Within ML-r2SCAN, Au2IrSe5 [P21/c] is found to have a modulus of the electron spin polarization P(EF) of 3 %.
Within ML-r2SCAN, CaPtGe₂ [Cmcm] is found to have a minimum unscreened plasma frequency of 3.7 eV.